Surrogate-model predictions (not first-principles results)

Q: What does ML-r2SCAN, quasi-harmonic to first order give for Ba$_{2}$O$_{6}$PdTe [#12]?
A: The r²SCAN orientation-averaged coefficient of linear thermal expansion at 300 K is 9.4 ppm/K.

Q: What does ML-r2SCAN+rVV10 give for amorphous Si$_{0.74}$Al$_{0.26}$O$_{1.87}$ (remark: a learned potential made the glass)?
A: The mass density (ρ) is 2.33 g/cm³.

Q: What does ML-r2SCAN+rVV10 with HSE06 band edges give for the trigonal TiTe$_{2}$(0001)/orthorhombic BaTiO$_{3}$(010) contact (remark: this method failed a lab check)?
A: The n-type SBH is 1.50 eV.

Q: What does ML-r2SCAN+rVV10 with HSE06 band edges give for Fm-3m MgSe(100) on P63/mmc CuScO2(11-20)?
A: The VBM of MgSe relative to CuScO$_{2}$ is 0.62 eV.

Q: What does ML-r2SCAN give for CaGeS2 [F-43m]?
A: The r2SCAN electronic dielectric constant is 9.5.

Q: What does ML-HSE06 + spin-orbit coupling give for In0.3125Al0.6875As0.3125Sb0.6875/In0.4375Al0.5625As0.5Sb0.5 on Al0.8125Ga0.1875Sb(001) (remark: this method failed a lab check)?
A: The CBM of In$_{0.4375}$Al$_{0.5625}$As$_{0.5}$Sb$_{0.5}$ relative to In$_{0.3125}$Al$_{0.6875}$As$_{0.3125}$Sb$_{0.6875}$ is -0.28 eV.

Task: estimate the ML-r2SCAN+rVV10 result for iridium dissolved at low concentration in bismuth [#166].
Answer: solution energy referenced to the solute's elemental chemical potential 1.92 eV

Q: What does ML-r2SCAN give for the (112) facet of Ca$_{2}$ClFO [#119]?
A: The surface energy per unit area is 0.54 J/m².

Task: estimate the ML-r2SCAN+rVV10 with HSE06 band edges result for the bcc Nb(100)/cubic BeS(100) contact, lattice match 2 (remark: this method failed a lab check).
Answer: n-type SBH 1.35 eV

Q: What does ML-r2SCAN on a learned potential's paths give for Sr migration by the interstitial mechanism in SrF2 [Fm-3m] (charge: 2, path: the easiest)?
A: The diffusion barrier is 1.78 eV.

Task: estimate the ML-r2SCAN+rVV10 result for As$_{2}$Cs$_{8}$S$_{8}$SiTe$_{4}$ [#87].
Answer: effective mass of electrons 1.51 m_e

Q: What does an ML model of a learned potential give for amorphous La$_{0.53}$Y$_{0.28}$Si$_{0.19}$O$_{1.595}$?
A: The mass density (ρ) is 5.33 g/cm³.

Q: What does ML-r2SCAN+rVV10 give for tetragonal NbAs(101) deposited on SnSe(100) [Pnma] (remark: this method failed a lab check)?
A: The work of separation W$_{sep}$ is 1.20 J/m².

Q: What does ML-HSE06 give for K3AsS4 [Pnma]?
A: The estimated energy band gap is 3.32 eV.

Task: estimate the ML-rev-vdW-DF2 result for the (21$\bar{3}$2) facet of Se$_{2}$V$_{3}$ [#164].
Answer: surface energy per unit area 0.69 J/m²

Q: What does ML-r2SCAN give for MoNi$_{7}$Rh$_{16}$ [#12]?
A: The estimated energy band gap is 0.00 eV.

Task: estimate the ML-r2SCAN result for the (10-17) surface of Y2ON [R-3m].
Answer: surface energy per unit area 1.35 J/m²

Q: What does ML-r2SCAN+rVV10 give for the interface between Na(110) and TiAl-terminated Ti$_{3}$AlC(111) (antiperovskite structure) (remark: this method failed a lab check)?
A: The work of separation W$_{sep}$ is 1.35 J/m².

Q: What does ML-r2SCAN give for AlNO$_{4}$ [#2] (at 300 K)?
A: The monoisotopic lattice thermal conductivity is 5.4 W m-1 K-1.

Task: estimate the ML-r2SCAN result for a neutral Fe monovacancy in FeGeV$_{6}$ [#200] (Fe-rich).
Answer: ΔE$_{f}$ 3.12 eV

Task: estimate the ML-HSE06, on the structure from r2SCAN result for LiAsP2O7 [C2].
Answer: HSE06 electronic dielectric constant 2.91

Task: estimate the ML-HSE06+D3 result for Na3LiMgGaAs3 [Aem2].
Answer: estimated energy band gap 1.48 eV

Q: What does ML-r2SCAN give for the Hf$_{5}$Sn$_{3}$/CdSe(10$\bar{1}$0) metal-semiconductor junction?
A: The interface energy per unit area is -0.22 J/m².

Q: What does ML-HSE06 give for As$_{5}$Np$_{2}$Pd$_{3}$Ta$_{3}$ [#147]?
A: The estimated energy band gap is 0.00 eV.